# Learned estimates of DFT results for possibly hypothetical materials

We ran ML-r2SCAN+U on trigonal NpPu2K3Ge3Cl18 (P-31c) and found that its magnetisation is 0.16 T.